Rough figures, taken from calculations and perturbed at random.

The approximate HSE06 prediction for the metastable transition level below conduction band (0/-1) of a Si substitutional on Al complexed with a Si substitutional on Al (Si_Al–Si_Al) in alpha-alumina is 1.27 eV.
The migration barrier (in all three dimensions) obtained with approximate r²SCAN for interstitial Mn diffusion in diamond-cubic carbon (singly positive) is 1.6 eV.
In the approximate HSE06 description of B on Ga's site next to Ga on As's site in zinc-blende GaAs (F-43m) (remark: B_Ga–Ga_As can rearrange into a lower defect), the transition level below conduction band (+1/0) is about 0.70 eV.
What does approximate r2SCAN (VASP, relaxed, k points: 4) give for the segregation energy from the bulk of Ga substituting for Si in plane 4 (site 1, 4 Si neighbors) at the a-Ti0.50Si0.50/Si interface, sample 6? -0.26 eV.
